Compound; Symmetry; Case; Theory; Remark; Trap level Et − Ev (-/0) [eV]
MgCd4S5; I-4; Li on Mg's site; ML-r2SCAN+rVV10 with HSE06 band edges; further charges may be stable; 0.42
LuGG (Lu3Ga5O12); No. 230; Mg on the Ga site; ML-HSE06; further charges may be stable; 0.63
GeAs2O5; Pbcn; O vacancy; ML-DD-RSH-CAM; further charges may be stable; 3.90
4M-yttrium selenide fluoride; -; S on the F site; ML-HSE06; further charges may be stable; 0.90
GaInCu2S4; No. 82; N on the S site; ML-r2SCAN with HSE06 band edges; further charges may be stable; 0.54
ordered Mg0.125Zn0.875O; No. 8; Li on the Zn site; ML-r2SCAN with HSE06 band edges; further charges may be stable; 0.55
Sn3Lu2Ge2O13; No. 4; vacant O site; ML-HSE06; further charges may be stable; 4.22
Nd2Cu2O5; P4cc; Nd vacancy; ML-r2SCAN with HSE06 band edges; "further charges may be stable; 4f levels left out"; 0.53
CaAs2O6; No. 162; P on the O site; ML-HSE06; further charges may be stable; 4.08
Th3CeO8; No. 221; N on the O site; ML-DD-RSH-CAM; further charges may be stable; 2.41
ZnMg2SeS2; No. 36; Bi on the S site; ML-HSE06; further charges may be stable; 2.13
SrLi4As2; No. 166; As self-interstitial; ML-HSE06; further charges may be stable; 0.76